Estimates for ideal, clean interfaces

1. Bi (01-12) [R-3m] on top of BaCu2S2 (001) [Pnma]: surrogate r²SCAN+rVV10 (remark: this method failed a lab check: work of separation) ideal work of separation 0.84 J m⁻²
2. F-43m ZnS(110) on Cmcm La3TaO7(001): surrogate r²SCAN+rVV10 ideal work of separation 1.12 J m⁻²